# Machine-learning estimates (not simulated directly)

* Na15Co11Ni2Sn2F48 (P-1): ML-r2SCAN+U maximum magnetic moment on an individual atom 2.67 Bohr magnetons
* Ca3Y2AgW2 (Im-3m): ML-r2SCAN C_abs/V of a small sphere in water (400–700 nm) 22.2 μm²/μm³
* NdOsSi (P4/nmm): ML-r2SCAN absorptive part of the interband relative permittivity at 0.75 eV 26.6
* Ca3InN3 (P63/m): ML-r2SCAN F_vib(600 K) -79 meV atom⁻¹